Estimates for ideal, clean interfaces

zirconium diselenide (0001)/scandium phosphate (100) junction
functional: estimated r2SCAN+rVV10
work of separation: 0.21 J/m²

Fm-3m Au(100) on R-3m NaErS2(10-14)
functional: estimated r2SCAN+rVV10
remark: this method failed a lab check: work of separation
work of separation: 0.96 J/m²

KErS2(10-11)/zinc chloride (110) junction
functional: estimated r2SCAN+rVV10
work of separation: 0.68 J/m²

tantalum arsenide (001)/boron arsenide (110) junction
functional: estimated r2SCAN+rVV10
remark: this method failed a lab check: work of separation
work of separation: 3.48 J/m²